Rough figures, taken from calculations and perturbed at random

Within approximate HSE06, Zn-site Al with an adjacent Zn vacancy carrying total charge -1 in wurtzite ZnO is found to have a migration barrier (within the (0 0 1) plane) of 2.05 eV.
In on the Sn sublattice directly beside the In-on-Sn substitution in litharge-type SnO was studied in approximate HSE06, where its binding energy (positive if they attract) (Fermi level at mid-gap) equals -0.02 eV.
Within approximate HSE06, the In_Ga-Sc_Ga pair in wurtzite GaN is found to have a binding energy with the Fermi level at mid-gap of 0.13 eV.
A vanadium dopant on a Si site adjacent to a vacant Si site in 4H-silicon carbide (space group P6₃mc) was studied in approximate HSE (remark: vanadium_Si–v_Si(+1) can rearrange into a lower defect; vanadium_Si–v_Si(0) can rearrange into a lower defect; vanadium_Si–v_Si can rearrange into a lower defect), where its transition level below conduction band (+1/0) equals 3.15 eV.